K4CdZnSn2 in I-42d, tetragonal
functional: ML-HSE06
estimated band gap: 0.6 eV